Estimated by a model fitted to DFT

Compound; Functional; Remark; W_sep [J/m2]
tetragonal Hf5Te4(110)/cubic TiRu(110); ML-predicted r2SCAN+rVV10; -; 2.35
tetragonal ThOS(001)/cubic ZnSe(100); ML-predicted r2SCAN+rVV10; -; 0.83
hexagonal WC(10-10)/monoclinic NdSe2(100); ML-predicted r2SCAN+rVV10; this method failed a lab check: work of separation; 1.53
Ba(110) on a TiAl-terminated antiperovskite-structured Ti3AlC(001) substrate; ML-predicted r2SCAN+rVV10; this method has passed no lab check, and failed one on pairs that react; 1.39
anti-ThCr2Si2-type Gd2BiO2(001)/cubic BaMoO3(110); ML-predicted r2SCAN+rVV10; -; 2.17
hexagonal MoS2(0001)/hexagonal GaN(11-20); ML-predicted r2SCAN+rVV10; -; 0.34
AgMg(110) on O-ended PtCoO2(01−11) (delafossite structure); ML-predicted r2SCAN+rVV10; this method has passed no lab check, and failed one on pairs that react; 2.55
L21 Co2FeAl(100)/orthorhombic Te2SO7(010); ML-predicted r2SCAN+rVV10; this method failed a lab check: work of separation; 0.76
rhombohedral CuRhO2(10-11)/hexagonal CuScO2(10-10); ML-predicted r2SCAN+rVV10; -; 2.06
P41212 TeO2(101) on R-3c Cr2O3(0001); ML-predicted r2SCAN+rVV10; -; 1.16
rock-salt HoS(100)/cubic Yb(111); ML-predicted r2SCAN+rVV10; -; 1.27
Im-3m Nb(100) on F-43m BP(100); ML-predicted r2SCAN+rVV10; this method failed a lab check: work of separation; 5.28
Pm-3n Nb3Ge(100) on R-3m B(01-12); ML-predicted r2SCAN+rVV10; this method failed a lab check: work of separation; 5.37
TaN(10-10) (P-6m2)/cubic SrMg(110); ML-predicted r2SCAN+rVV10; -; 1.93
Pm-3m RuAl(111) on R-3m PdCoO2(0001); ML-predicted r2SCAN+rVV10; -; 4.93
cubic PtAl(111)/trigonal CaIr2P2(0001); ML-predicted r2SCAN+rVV10; this method failed a lab check: work of separation; 2.89